Output of a DFT surrogate for real and hypothetical materials (not calculations)

ML-DFT-r2SCAN run on Sr3GeAl4(BF4)4F18 (R3) finished: electronic permittivity by r2SCAN = 1.90